Estimates for ideal, clean interfaces

Formula	Functional	Remark	Work of separation [J m⁻²]
NbAs(001) (I41md)/La2O3(01-11) (P-3m1) interface	ML-predicted r²SCAN+rVV10	this method failed a lab check: work of separation	1.7
GdSb(100) (Fm-3m)/NbSe2(0001) (P63/mmc) interface	ML-predicted r²SCAN+rVV10	-	1.6